At the ML-r2SCAN level, the Cu(Ca) alloy at 450 K shows a free energy of grain boundary segregation of -1.4 eV.

According to ML-r2SCAN, the Au(Zr) alloy at 550 K has a free energy of grain boundary segregation of -0.2 eV.

According to ML-r2SCAN, Nb in Al at 800 K has a free energy of grain boundary segregation of -0.4 eV.

At the ML-r2SCAN level, the Ta(Bi) alloy at 450 K shows a free energy of grain boundary segregation of -0.8 eV.

At the ML-r2SCAN level, Zn-doped hcp-Co at 600 K shows a free energy of grain boundary segregation of -0.1 eV.

According to ML-r2SCAN, the Co(Mo) alloy at 900 K has a free energy of grain boundary segregation of -0.3 eV.

At the ML-r2SCAN level, the Al(S) alloy at 500 K shows a free energy of grain boundary segregation of -1.1 eV.

At the ML-r2SCAN level, K in Ta at 550 K shows a free energy of grain boundary segregation of -1.8 eV.

At the ML-r2SCAN level, the Ag(La) alloy at 550 K shows a free energy of grain boundary segregation of -0.9 eV.

At the ML-r2SCAN level, the Al(Ga) alloy at 550 K shows a free energy of grain boundary segregation of -0.2 eV.

At the ML-r2SCAN level, the Ni(B) alloy at 500 K shows a free energy of grain boundary segregation of -1.6 eV.

According to ML-r2SCAN, the Pt(As) alloy at 400 K has a free energy of grain boundary segregation of -0.8 eV.

According to ML-r2SCAN, the Mo(Tl) alloy at 900 K has a free energy of grain boundary segregation of -1.3 eV.

At the ML-r2SCAN level, the Al(Ru) alloy at 650 K shows a free energy of grain boundary segregation of -0.5 eV.

According to ML-r2SCAN, Li in Ir at 850 K has a free energy of grain boundary segregation of -0.3 eV.

According to ML-r2SCAN, the Al(Te) alloy at 500 K has a free energy of grain boundary segregation of -1.1 eV.

According to ML-r2SCAN, the Pt(V) alloy at 800 K has a free energy of grain boundary segregation of 0.0 eV.

At the ML-r2SCAN level, the Co(O) alloy at 450 K shows a free energy of grain boundary segregation of -1.1 eV.

According to ML-r2SCAN, Si-doped hcp-Co at 500 K has a free energy of grain boundary segregation of -0.3 eV.

According to ML-r2SCAN, the W(Tl) alloy at 600 K has a free energy of grain boundary segregation of -1.9 eV.

At the ML-r2SCAN level, the Mo(O) alloy at 400 K shows a free energy of grain boundary segregation of -2.7 eV.

At the ML-r2SCAN level, the Cu(Tl) alloy at 900 K shows a free energy of grain boundary segregation of -0.7 eV.

At the ML-r2SCAN level, the Mo(I) alloy at 450 K shows a free energy of grain boundary segregation of -1.8 eV.

According to ML-r2SCAN, the Al(Re) alloy at 800 K has a free energy of grain boundary segregation of -0.3 eV.